Surrogate-model predictions for known or invented materials (not calculations)

Y3BiO3 in C2/m, Zr on Y's site by ML-r2SCAN with HSE06 band edges (remark: further charges may be stable) → E(+/0) - E_VBM 0.2 eV
ordered CdS0.5Se0.5 in Pmmm, point defect S_i by ML-HSE06 hybrid DFT (remark: further charges may be stable) → E(+/0) - E_VBM 0.3 eV
CuAl3As2Se2 in P-4m2, Mg on Cu's site by ML-HSE06 hybrid DFT (remark: further charges may be stable) → E(+/0) - E_VBM 1.9 eV
HfP2S6 in Fdd2, point defect F_S by ML-HSE06 hybrid DFT (remark: further charges may be stable) → E(+/0) - E_VBM 1.5 eV